Task: estimate the ML model of the study of a defect (r2SCAN, against HSE06's band edges) result for aluminum at an interstitial site (Alᵢ) in HfZr₃O₈ (space group No. 121) (remark: further charges may be stable).
Answer: defect's formation energy in mid-gap, under the growth that favours it -0.97 eV

Q: What does ML-r2SCAN+rVV10 with HSE06 band edges give for germanium on the selenium site (GeSe) in Rb₃NbSe₄ (space group No. 62) (optimal growth conditions for forming the defect) (remark: further charges may be stable)?
A: The formation energy with Fermi level in mid gap is 2.24 eV.

Task: estimate the ML model of the study of a defect (r2SCAN, against HSE06's band edges) result for hydrogen at an interstitial site (Hᵢ) in titanium(IV) oxide (TiO₂) (space group No. 61) (remark: further charges may be stable).
Answer: defect's formation energy in mid-gap, under the growth that favours it -0.37 eV

Task: estimate the ML-r2SCAN with HSE06 band edges result for a selenium-site vacancy (VSe) in Ag₂GaAlSe₄ (space group No. 82) (optimal growth conditions for forming the defect) (remark: further charges may be stable).
Answer: formation energy with Fermi level in mid gap 2.01 eV

Task: estimate the ML-r2SCAN with HSE06 band edges result for As on O's site in Bi2WO6 (space group Pca21) (in the growth that favours it most) (remark: further charges may be stable).
Answer: formation energy with Fermi level in mid gap 2.15 eV

Q: What does ML-r2SCAN with HSE06 band edges give for oxygen on the tin site (OSn) in Ag₂SnSiO₄ (space group No. 31) (optimal growth conditions for forming the defect) (remark: further charges may be stable)?
A: The formation energy with Fermi level in mid gap is 3.51 eV.

Task: estimate the ML-r2SCAN with HSE06 band edges result for a beryllium-site vacancy (VBe) in HgBeS₂ (space group No. 122) (optimal growth conditions for forming the defect) (remark: further charges may be stable).
Answer: formation energy with Fermi level in mid gap 1.34 eV

Q: What does ML-r2SCAN with HSE06 band edges give for fluorine on the selenium site (FSe) in CdAlAsSe (space group No. 160) (optimal growth conditions for forming the defect) (remark: further charges may be stable)?
A: The formation energy with Fermi level in mid gap is 1.34 eV.

Q: What does ML-r2SCAN+rVV10 with HSE06 band edges give for Zr on Nb's site in KCu2NbSe4 (space group Ama2) (in the growth that favours it most) (remark: further charges may be stable)?
A: The formation energy with Fermi level in mid gap is 0.48 eV.

Task: estimate the ML-r2SCAN with HSE06 band edges result for Mo on S's site in GaTaW8Se3S15 (space group P-3m1) (in the growth that favours it most) (remark: further charges may be stable).
Answer: formation energy with Fermi level in mid gap 4.20 eV

Task: estimate the ML-r2SCAN with HSE06 band edges result for oxygen on the phosphorus site (OP) in ScIn₇P₈ (space group No. 8) (optimal growth conditions for forming the defect) (remark: further charges may be stable).
Answer: formation energy with Fermi level in mid gap 1.99 eV

Task: estimate the ML-r2SCAN with HSE06 band edges result for N on O's site in ScTaO4 (space group Pnc2) (in the growth that favours it most) (remark: further charges may be stable).
Answer: formation energy with Fermi level in mid gap 1.73 eV

Task: estimate the ML-r2SCAN with HSE06 band edges result for hydrogen at an interstitial site (Hᵢ) in distrontium silicate (Sr₂SiO₄) (space group No. 14) (optimal growth conditions for forming the defect) (remark: further charges may be stable).
Answer: formation energy with Fermi level in mid gap 1.24 eV

Q: What does ML-r2SCAN+rVV10 with HSE06 band edges give for F on Te's site in CuCdAlTe3 (space group Cm) (in the growth that favours it most) (remark: further charges may be stable)?
A: The formation energy with Fermi level in mid gap is 2.36 eV.

Task: estimate the ML-r2SCAN+rVV10 with HSE06 band edges result for a zirconium-site vacancy (VZr) in Zr₃O₅(O₂) (space group No. 11) (optimal growth conditions for forming the defect) (remark: further charges may be stable).
Answer: formation energy with Fermi level in mid gap 2.96 eV

Task: estimate the ML-r2SCAN+rVV10 with HSE06 band edges result for magnesium on the antimony site (MgSb) in RbMg₄Sb₂As (space group No. 123) (optimal growth conditions for forming the defect) (remark: further charges may be stable).
Answer: formation energy with Fermi level in mid gap 2.02 eV

Task: estimate the ML model of the study of a defect (r2SCAN+rVV10, against HSE06's band edges) result for hydrogen at an interstitial site (Hᵢ) in silicon diarsenide (SiAs₂) (space group No. 55) (remark: further charges may be stable).
Answer: defect's formation energy in mid-gap, under the growth that favours it 1.64 eV

Q: What does ML-r2SCAN+rVV10 with HSE06 band edges give for cobalt on the tin site (CoSn) in MgHgSn₂As₄ (space group No. 82) (optimal growth conditions for forming the defect) (remark: further charges may be stable)?
A: The formation energy with Fermi level in mid gap is 2.26 eV.

Task: estimate the ML-r2SCAN with HSE06 band edges result for Al on Cd's site in Cd2SnO4 (space group P4122) (in the growth that favours it most) (remark: further charges may be stable).
Answer: formation energy with Fermi level in mid gap -0.99 eV

Task: estimate the ML-r2SCAN with HSE06 band edges result for O vacancy in Ba2SiO4 (space group I4/mmm) (in the growth that favours it most) (remark: further charges may be stable).
Answer: formation energy with Fermi level in mid gap -0.38 eV

Q: What does ML-r2SCAN with HSE06 band edges give for nitrogen on the sulfur site (N(S)) in Cu₃VS₄ (space group No. 215) (optimal growth conditions for forming the defect) (remark: further charges may be stable)?
A: The formation energy with Fermi level in mid gap is 2.15 eV.

Q: What does an ML model of the study of a defect (r2SCAN, against HSE06's band edges) give for beryllium at an interstitial site (Beᵢ) in lanthanum sesquioxide (La₂O₃) (space group No. 164) (remark: further charges may be stable)?
A: The defect's formation energy in mid-gap, under the growth that favours it is -0.75 eV.

Task: estimate the ML-r2SCAN with HSE06 band edges result for iron on the germanium site (FeGe) in NaGeBO₄ (space group No. 82) (optimal growth conditions for forming the defect) (remark: further charges may be stable).
Answer: formation energy with Fermi level in mid gap 0.84 eV

Q: What does ML-r2SCAN with HSE06 band edges give for arsenic on the phosphorus site (AsP) in SrGe₂P₂ (space group No. 105) (optimal growth conditions for forming the defect) (remark: further charges may be stable)?
A: The formation energy with Fermi level in mid gap is 0.07 eV.

Q: What does ML-r2SCAN with HSE06 band edges give for antimony on the tin site (SbSn) in Ti₆Sn₇O₂₆ (space group No. 15) (optimal growth conditions for forming the defect) (remark: further charges may be stable)?
A: The formation energy with Fermi level in mid gap is -1.19 eV.

Task: estimate the ML-r2SCAN with HSE06 band edges result for Fe on Al's site in FeAlO3 (space group R3c) (in the growth that favours it most) (remark: further charges may be stable).
Answer: formation energy with Fermi level in mid gap 0.24 eV

Q: What does ML-r2SCAN+rVV10 with HSE06 band edges give for C on As's site in Ca6Sb2AsP (space group P21/c) (in the growth that favours it most) (remark: further charges may be stable)?
A: The formation energy with Fermi level in mid gap is 2.57 eV.

Q: What does an ML model of the study of a defect (r2SCAN, against HSE06's band edges) give for hydrogen at an interstitial site (Hᵢ) in Al₇BP₈ (space group No. 8) (remark: further charges may be stable)?
A: The defect's formation energy in mid-gap, under the growth that favours it is 1.29 eV.

Q: What does ML-r2SCAN+rVV10 with HSE06 band edges give for Ba on Cs's site in CsSmSiS4 (space group P212121) (in the growth that favours it most) (remark: further charges may be stable)?
A: The formation energy with Fermi level in mid gap is 0.33 eV.

Task: estimate the ML-r2SCAN with HSE06 band edges result for hydrogen at an interstitial site (Hᵢ) in scandium sesquioxide (Sc₂O₃) (space group No. 206) (optimal growth conditions for forming the defect) (remark: further charges may be stable).
Answer: formation energy with Fermi level in mid gap 1.04 eV

Task: estimate the ML-r2SCAN with HSE06 band edges result for Eu on Na's site in Na2Al2Sb3 (space group P21/c) (in the growth that favours it most) (remark: further charges may be stable).
Answer: formation energy with Fermi level in mid gap 0.60 eV

Task: estimate the ML-r2SCAN with HSE06 band edges result for hydrogen at an interstitial site (Hᵢ) in BaSbO₂I (space group No. 63) (optimal growth conditions for forming the defect) (remark: further charges may be stable).
Answer: formation energy with Fermi level in mid gap 1.53 eV